# Learned estimates of DFT results for real and hypothetical materials

We ran ML-r²SCAN on La2Mg3GeGa4 (P-4m2) and found that its interband ε2 (3 eV) is 16.

We ran ML-r²SCAN on tetragonal V2Tc2Si (I4/mmm) and found that its interband ε2 (3 eV) is 30.

We ran ML-r²SCAN on tetragonal Zr2NbNi9 (P4/mmm) and found that its interband ε2 (3 eV) is 25.

When orthorhombic Sc2AuAl (Cmcm) is calculated with ML-r²SCAN, the interband ε2 (3 eV) is 9.

When tetragonal BaMn2Al2 (I4/mmm) is calculated with ML-r²SCAN, the interband ε2 (3 eV) is 11.

We ran ML-r²SCAN on LaYAuZn (F-43m) and found that its interband ε2 (3 eV) is 7.7.

We ran ML-r²SCAN on tetragonal LaSc16Cu20Ag3 (P4/mmm) and found that its interband ε2 (3 eV) is 9.

We ran ML-r²SCAN on orthorhombic La3Zn4Sn2Pd15 (Cmm2) and found that its interband ε2 (3 eV) is 12.